MnMgBaTe<sub>3</sub> (#63) | ML-r²SCAN+rVV10 shifted to the HSE06 gap | birefringence Δn at long wavelengths 0.057
Mo<sub>2</sub>CdCuRa<sub>2</sub>F<sub>14</sub> (#10) | ML-r²SCAN+U shifted to the HSE06 gap | birefringence Δn at long wavelengths 0.032
CsTl2Cl7 (Cmmm) | ML-r²SCAN shifted to the HSE06 gap + SOC | birefringence Δn at long wavelengths 0.066
NaTcO4 (P21/c) | ML-r²SCAN shifted to the HSE06 gap | birefringence Δn at long wavelengths 0.0204